Estimates from a network trained on simulations for possibly hypothetical materials (not simulated directly)

We ran ML-r2SCAN+rVV10 shifted to the HSE06 gap on C14H9I2N3O3W (space group P-1, triclinic) and found that its absorption coefficient at 589 nm from direct transitions is 0 per μm. When Mg2SiF8 (space group C2/m) is calculated with ML-r2SCAN+U shifted to the HSE06 gap, the absorption coefficient at 589 nm from direct transitions is 0 per μm. We ran ML-r2SCAN+rVV10 shifted to the HSE06 gap on ammonium hexachloropalladate(IV) ((NH4)2PdCl6) (space group Fm-3m, cubic) and found that its absorption coefficient at 589 nm from direct transitions is 0 per μm. We ran ML-r2SCAN+rVV10 shifted to the HSE06 gap on B13H11BrSr2O3S (space group P21, monoclinic) and found that its absorption coefficient at 589 nm from direct transitions is 0 per μm. When Ag3TaTeSe3 (space group R3m, rhombohedral) is calculated with ML-r2SCAN shifted to the HSE06 gap, the absorption coefficient at 589 nm from direct transitions is 0 per μm. When RhBO3 (space group R-3c, rhombohedral) is calculated with ML-r2SCAN shifted to the HSE06 gap, the absorption coefficient at 589 nm from direct transitions is 0 per μm. When K2(OH)Br (space group Pnma, orthorhombic) is calculated with ML-r2SCAN shifted to the HSE06 gap + SOC, the absorption coefficient at 589 nm from direct transitions is 0 per μm. We ran ML-r2SCAN shifted to the HSE06 gap on the silver bismuth magnesium fluoride AgBiMg2F8 (space group I422, tetragonal) and found that its absorption coefficient at 589 nm from direct transitions is 0 per μm. We ran ML-r2SCAN shifted to the HSE06 gap on cadmium gallium oxide (CdGa2O4) (space group R-3m, rhombohedral) and found that its absorption coefficient at 589 nm from direct transitions is 0 per μm. When C11H9CuBrN3O (space group P-1) is calculated with ML-r2SCAN+rVV10 shifted to the HSE06 gap, the absorption coefficient at 589 nm from direct transitions is 0 per μm. When RbBa4TlBr5F5 (space group Immm, orthorhombic) is calculated with ML-r2SCAN+rVV10 shifted to the HSE06 gap, the absorption coefficient at 589 nm from direct transitions is 0 per μm. We ran ML-r2SCAN shifted to the HSE06 gap on the calcium lanthanum niobium oxide Ca2LaNbO6 (space group I-42m, tetragonal) and found that its absorption coefficient at 589 nm from direct transitions is 0 per μm.